{"formula": "Hf5Si3 contact to GaN(000-1)", "xc": "ML-r2SCAN with HSE06 band edges", "remark": "this method failed a lab check", "hole barrier [eV]": 2.47}
{"formula": "Lu5Si3 contact to ZnO(000-1)", "xc": "ML-r2SCAN with HSE06 band edges", "remark": "this method failed a lab check", "hole barrier [eV]": 2.69}
{"formula": "PtCoO2 contact to ZnS(110)", "xc": "ML-r2SCAN with HSE06 band edges", "remark": "this method failed a lab check", "hole barrier [eV]": 1.41}
{"formula": "FeB4 on ZnO(000-1)", "xc": "ML-r2SCAN with HSE06 band edges", "remark": "this method failed a lab check", "hole barrier [eV]": 2.68}
{"formula": "ZrB2 on O-terminated diamond(111)", "xc": "ML-r2SCAN with HSE06 band edges", "remark": "this method failed a lab check", "hole barrier [eV]": 1.85}
{"formula": "ZrNi2Si2 contact to Si(111)", "xc": "ML-r2SCAN with HSE06 band edges", "remark": "this method failed a lab check", "hole barrier [eV]": 0.64}
{"formula": "PdSn on O-terminated diamond(111)", "xc": "ML-r2SCAN with HSE06 band edges", "remark": "this method failed a lab check", "hole barrier [eV]": 1.24}
{"formula": "ScB2 contact to CdSe(0001)", "xc": "ML-r2SCAN with HSE06 band edges", "remark": "this method failed a lab check", "hole barrier [eV]": 1.84}
{"formula": "Mo3Ge contact to InGaAs2(001)", "xc": "ML-r2SCAN with HSE06 band edges", "remark": "this method failed a lab check", "hole barrier [eV]": 0.52}
{"formula": "Sc5Sn3 contact to BP(110)", "xc": "ML-r2SCAN with HSE06 band edges", "remark": "this method failed a lab check", "hole barrier [eV]": 0.84}
{"formula": "Ni2Ga3 contact to GaP(001)", "xc": "ML-r2SCAN with HSE06 band edges", "remark": "this method failed a lab check", "hole barrier [eV]": 1.02}
{"formula": "Sn contact to ZnO(10-10)", "xc": "ML-r2SCAN with HSE06 band edges", "remark": "this method failed a lab check", "hole barrier [eV]": 2.60}
{"formula": "ZrNi2Ga contact to Si(001), with Mo segregated at the interface", "xc": "ML-r2SCAN with HSE06 band edges", "remark": "this method failed a lab check", "hole barrier [eV]": 0.75}
{"formula": "Pt3Sn contact to diamond(110)", "xc": "ML-r2SCAN with HSE06 band edges", "remark": "this method failed a lab check", "hole barrier [eV]": 1.20}
{"formula": "YPt3 contact to 6H-SiC(000-1)", "xc": "ML-r2SCAN with HSE06 band edges", "remark": "this method failed a lab check", "hole barrier [eV]": 2.00}
{"formula": "ScSi on GaN(000-1)", "xc": "ML-r2SCAN with HSE06 band edges", "remark": "this method failed a lab check", "hole barrier [eV]": 2.60}